## Zr3MnAu4Pb4 [P-43m], (210) surface
ML-DFT-r2SCAN results
surface energy per unit area: 1.10 J/m^2

## La8Cr7O28(NO4) [#23]
ML-r²SCAN+U results
estimated E_g: 0.44 eV

## BiGa2O6 [Cmmm]
ML-DFT-r2SCAN results
G: 72 GPa

## SrCaSn [Pnma], Ir on Ca's site
ML-DD-RSH-CAM results
remark: further charges may be stable
trap level E_t − E_v (0/1+): 0.19 eV

## Fm-3m Li2O(111) on Fd-3m ZnGa2O4(100), fit 2
ML-r²SCAN+rVV10 with HSE06 band edges results
ΔE_v (Li2O relative to ZnGa2O4): 2.06 eV

## Ca2Zr3O8 [#12], interstitial H
an ML model of the study of a defect (r²SCAN, against HSE06's band edges, with one trapped carrier's self-interaction removed) results
remark: further charges may be stable
defect formation energy E_f (E_F at midgap, most favorable chemical potentials): 0.29 eV

## amorphous B–Si–O–N (22.1 at.% B, 18 at.% Si, 41.3 at.% O and 18.6 at.% N)
ML-r²SCAN+rVV10 results
remark: a learned potential made the glass
formation energy per atom: -2.11 eV atom⁻¹

## C24H20N2O12 [#2]
ML-DFT-HSE06 results
estimated E_g: 3.31 eV

## Ga2GeAs2 [#44]
ML-DFT-HSE06 results
estimated E_g: 1.09 eV

## trigonal La2O2Se(01-11)/cubic HfO2(110) junction
ML-r²SCAN+rVV10 with HSE06 band edges results
ΔE_v (La2O2Se relative to HfO2): 1.43 eV

## pseudobrookite-type Ta3N5(011)/Tl(0001) interface
ML-r²SCAN+rVV10 results
remark: this method failed a lab check
W_sep: 0.68 J/m^2

## Y12Ni5In [#71], (101)-oriented surface
ML-DFT-r2SCAN results
surface energy per unit area: 1.14 J/m^2